Surrogate-model predictions

Calculations on the TaN-terminated TaN(0001) (ε-TaN structure)–Re(0001) interface with ML-r2SCAN+rVV10 (remark: this method has passed no lab check, and failed one on pairs that react) yield a work of separation of 3.42 J/m².
Calculations on the Fm-3m Pd(100)/P63/mcm Sc5Si3(10-10) interface with ML-r2SCAN+rVV10 yield a work of separation of 4.62 J/m².
Calculations on Pm-3m Sc3InN(100) on Pnma SrY2O4(001) with ML-r2SCAN+rVV10 (remark: this method failed a lab check: work of separation) yield a work of separation of 1.63 J/m².
Calculations on the F-43m TiCoSb(100)/I-42m Cu2CdSnS4(001) interface with ML-r2SCAN+rVV10 yield a work of separation of 2.01 J/m².